Machine-learning estimates (not simulated directly):

[ML-r²SCAN+rVV10 with HSE06 band edges] P63/mmc MoS2(0001) on P42/mnm GeO2(100): VBM of MoS2 relative to GeO2 = 3.60 eV
[ML-r²SCAN+rVV10] Al6In2Bi5As3 (P-43m): average linear thermal expansion coefficient at 300 K = 5.7 ×10⁻⁶ K⁻¹
[ML-r²SCAN+rVV10 with HSE06 band edges] copper yttrium aluminum telluride (Cu2YAlTe4) (I-4, #82), vacant Y site (Va(Y)) (remark: further charges may be stable): (0/-) thermodynamic transition level above the valence band edge = 0.26 eV
[ML-r²SCAN+rVV10] ZrC (100)–ML α-In2Se3 (octahedral In down) interface: unrelaxed interfacial cleavage energy = 0.70 J/m²
[ML-r2SCAN] iridium germanide (Ir3Ge2) (Pm, #6): predicted bandgap = 0.00 eV
[ML-r2SCAN] amorphous Ge23Sb24Te40Se13 (remark: a learned potential made the glass): static relative permittivity = 36.6
[ML-HSE06+SOC] GaAs/In0.5625Al0.4375As0.3125P0.6875 heterojunction, strained to Ge (001) (remark: this method failed a lab check): CBM of In0.5625Al0.4375As0.3125P0.6875 relative to GaAs = 0.28 eV
[ML-r²SCAN+rVV10] amorphous titanium-antimony-selenium (12 at.% Ti, 8 at.% Sb and 80 at.% Se) (remark: a learned potential made the glass): volumetric mass density = 4.47 g/cc
[ML-r²SCAN+rVV10 with HSE06 band edges] orthorhombic CaTi2O4 (001)/cubic CdTe (110) (remark: this method failed a lab check): n-type SBH = -0.02 eV
[ML-r²SCAN+rVV10 with HSE06 band edges] Y4As2Se3 (P4/mnc, #128), substitutional Mg impurity at the Y site (Mg(Y)), at the chemical potential limit most favorable to the defect (remark: further charges may be stable): defect formation energy at mid-gap = 1.10 eV
[ML-r²SCAN+rVV10 with HSE06 band edges] monolayer GeSe on ZrC(100) (remark: this method failed a lab check): n-type SBH = 1.08 eV
[ML-HSE06] Mg2Ge2AsP3 (C2, #5), (001) facet, from the bulk band edges: ionization potential (IP) = 4.94 eV
[ML-r2SCAN] barium iridium germanide (BaIrGe3) (Pm-3n, #223), (210) facet: γ_surf = 0.79 J/m²
[ML-HSE06+SOC] GeSn (9.375% Sn)/In0.6875Al0.3125As0.125P0.875 heterojunction, strained to InP (001) (remark: this method failed a lab check): CBM of In0.6875Al0.3125As0.125P0.875 relative to Ge0.90625Sn0.09375 = 0.58 eV
[ML-r2SCAN] NiPt7Cu4 (P-3m1), neutral Cu vacancy, Cu-rich: defect formation enthalpy ΔHf = 1.08 eV
[ML-r2SCAN] Hf9MgMn2Pt2Rh4 (P3m1), (11-20) surface: workfunction = 4.12 eV
[ML-r²SCAN, quasi-harmonic to first order] Ag16BiMg7O32 (I-4): direction-averaged linear expansion coefficient αL(300 K) computed with the r2SCAN functional = 9.0 ×10⁻⁶ K⁻¹
[ML-HSE06] Mo2ScSbO9 (C2/c, #15), vacant O site (Va(O)) (remark: further charges may be stable): (0/-) thermodynamic transition level above the valence band edge = 3.71 eV
[ML-r²SCAN+rVV10] Ag3AsS4 (Pmn21, #31) (remark: without LO-TO splitting): highest-frequency Γ mode without LO–TO splitting = 392 cm⁻¹
[ML-r2SCAN] bismuth-iron amorphous alloy (77 at.% Bi and 23 at.% Fe) (remark: a learned potential made the glass): energy of formation ΔEf = 0.19 eV per atom
[ML-r²SCAN+rVV10 with HSE06 band edges] Ru (11-20)–ML MoSSe (Se side down) interface (remark: this method failed a lab check): n-type SBH = 1.02 eV
[ML-r2SCAN] calcium aluminum sulfide (CaAl4S7) (Pmn21, #31): incompressibility = 25.2 GPa
[ML-HSE06] Hf4Pd6O15 (C2/c): ΔHf = -1.93 eV per atom
[ML-HSE06] CaFe3Nb8O24 (P1): predicted bandgap = 2.03 eV